# Machine-learning estimates for possibly hypothetical materials

With ML-r²SCAN, we obtain for crystalline TaTiN2 on amorphous Al2O3 (remark: a learned potential made the glass; this method failed a lab check) an effective workfunction Φ$_{eff}$ of 5.03 eV.
With ML-r²SCAN, we obtain for a crystalline TaZrN$_2$ gate electrode on a-Al$_2$O$_3$ (remark: a learned potential made the glass; this method failed a lab check) an effective workfunction Φ$_{eff}$ of 4.53 eV.
Calculations on a Ti$_3$Al gate electrode on a-ZrO$_2$ with ML-r²SCAN (remark: a learned potential made the glass; this method failed a lab check) yield an effective workfunction Φ$_{eff}$ of 3.76 eV.
Calculations on a Pt$_3$Mg gate electrode on a-SiO$_2$ with ML-r²SCAN (remark: a learned potential made the glass; this method failed a lab check) yield an effective workfunction Φ$_{eff}$ of 4.11 eV.
Calculations on Sb3Pd on amorphous HfO2 with ML-r²SCAN (remark: a learned potential made the glass; this method failed a lab check) yield an effective workfunction Φ$_{eff}$ of 4.72 eV.
Calculations on a Cu$_3$Ca gate electrode on a-Al$_2$O$_3$ with ML-r²SCAN (remark: a learned potential made the glass; this method failed a lab check) yield an effective workfunction Φ$_{eff}$ of 3.40 eV.
With ML-r²SCAN, we obtain for an Al$_3$Cd gate electrode on a-SiO$_2$ (remark: a learned potential made the glass; this method failed a lab check) an effective workfunction Φ$_{eff}$ of 3.82 eV.
Calculations on CoTa on amorphous ZrO2 with 7 O/nm² between them with ML-r²SCAN (remark: a learned potential made the glass; this method failed a lab check) yield an effective workfunction Φ$_{eff}$ of 4.17 eV.
Calculations on a crystalline Hf$_3$NbN$_4$ gate electrode on a-ZrO$_2$, with 4.5 O/nm² at the interface with ML-r²SCAN (remark: a learned potential made the glass; this method failed a lab check) yield an effective workfunction Φ$_{eff}$ of 4.04 eV.
Calculations on a largely disordered PdTi gate electrode on a-Al$_2$O$_3$ with ML-r²SCAN (remark: a learned potential made the glass; this method failed a lab check) yield an effective workfunction Φ$_{eff}$ of 3.91 eV.
Calculations on largely disordered La3Sc on amorphous Al2O3 with ML-r²SCAN (remark: a learned potential made the glass; this method failed a lab check) yield an effective workfunction Φ$_{eff}$ of 3.27 eV.
With ML-r²SCAN, we obtain for an Al$_3$W gate electrode on a-HfO$_2$ (remark: a learned potential made the glass; this method failed a lab check) an effective workfunction Φ$_{eff}$ of 3.53 eV.
Calculations on a CuRe gate electrode on a-Al$_2$O$_3$ with ML-r²SCAN (remark: a learned potential made the glass; this method failed a lab check) yield an effective workfunction Φ$_{eff}$ of 4.09 eV.
With ML-r²SCAN, we obtain for a MoBa gate electrode on a-Al$_2$O$_3$ (remark: a learned potential made the glass; this method failed a lab check) an effective workfunction Φ$_{eff}$ of 3.30 eV.
With ML-r²SCAN, we obtain for largely disordered Cd on amorphous HfO2 with 2 O/nm² between them (remark: a learned potential made the glass; this method failed a lab check) an effective workfunction Φ$_{eff}$ of 4.69 eV.
With ML-r²SCAN, we obtain for an Al$_3$Mn gate electrode on a-HfSiO$_4$, with 4.5 O/nm² at the interface (remark: a learned potential made the glass; this method failed a lab check) an effective workfunction Φ$_{eff}$ of 3.94 eV.
Calculations on a crystalline BaZrC$_2$ gate electrode on a-ZrO$_2$, with 7 O/nm² at the interface with ML-r²SCAN (remark: a learned potential made the glass; this method failed a lab check) yield an effective workfunction Φ$_{eff}$ of 3.61 eV.
Calculations on BeGa on amorphous ZrO2 with ML-r²SCAN (remark: a learned potential made the glass; this method failed a lab check) yield an effective workfunction Φ$_{eff}$ of 3.74 eV.
With ML-r²SCAN, we obtain for a crystalline Mo$_3$Ir gate electrode on a-SiO$_2$ (remark: a learned potential made the glass; this method failed a lab check) an effective workfunction Φ$_{eff}$ of 4.37 eV.
Calculations on a crystalline NbTaN$_2$ gate electrode on a-ZrO$_2$ with ML-r²SCAN (remark: a learned potential made the glass; this method failed a lab check) yield an effective workfunction Φ$_{eff}$ of 3.89 eV.
Calculations on Y3Pt on amorphous Al2O3 with 4.5 O/nm² between them with ML-r²SCAN (remark: a learned potential made the glass; this method failed a lab check) yield an effective workfunction Φ$_{eff}$ of 3.26 eV.
Calculations on a crystalline Hf$_3$V gate electrode on a-HfO$_2$, with 4.5 O/nm² at the interface with ML-r²SCAN (remark: a learned potential made the glass; this method failed a lab check) yield an effective workfunction Φ$_{eff}$ of 3.55 eV.
With ML-r²SCAN, we obtain for RuTc on amorphous HfO2 (remark: a learned potential made the glass; this method failed a lab check) an effective workfunction Φ$_{eff}$ of 4.23 eV.
Calculations on a crystalline Nb$_3$IrC$_4$ gate electrode on a-Al$_2$O$_3$ with ML-r²SCAN (remark: a learned potential made the glass; this method failed a lab check) yield an effective workfunction Φ$_{eff}$ of 4.21 eV.
With ML-r²SCAN, we obtain for an Y$_3$Ir gate electrode on a-ZrO$_2$ (remark: a learned potential made the glass; this method failed a lab check) an effective workfunction Φ$_{eff}$ of 3.56 eV.
With ML-r²SCAN, we obtain for a crystalline W$_3$VN$_4$ gate electrode on a-ZrO$_2$, with 7 O/nm² at the interface (remark: a learned potential made the glass; this method failed a lab check) an effective workfunction Φ$_{eff}$ of 5.13 eV.
Calculations on Mn3Ba on amorphous HfO2 with ML-r²SCAN (remark: a learned potential made the glass; this method failed a lab check) yield an effective workfunction Φ$_{eff}$ of 3.29 eV.
With ML-r²SCAN, we obtain for crystalline WMo on amorphous ZrO2 with 4.5 O/nm² between them (remark: a learned potential made the glass; this method failed a lab check) an effective workfunction Φ$_{eff}$ of 4.17 eV.
Calculations on a crystalline Hf$_3$ZrN$_4$ gate electrode on a-SiO$_2$ with ML-r²SCAN (remark: a learned potential made the glass; this method failed a lab check) yield an effective workfunction Φ$_{eff}$ of 4.66 eV.
Calculations on a crystalline MoNb gate electrode on a-Al$_2$O$_3$ with ML-r²SCAN (remark: a learned potential made the glass; this method failed a lab check) yield an effective workfunction Φ$_{eff}$ of 4.11 eV.
With ML-r²SCAN, we obtain for a Pt$_3$Sn gate electrode on a-ZrO$_2$, with 2 O/nm² at the interface (remark: a learned potential made the glass; this method failed a lab check) an effective workfunction Φ$_{eff}$ of 5.19 eV.
With ML-r²SCAN, we obtain for a crystalline MoWC$_2$ gate electrode on a-HfSiO$_4$, with 4.5 O/nm² at the interface (remark: a learned potential made the glass; this method failed a lab check) an effective workfunction Φ$_{eff}$ of 4.74 eV.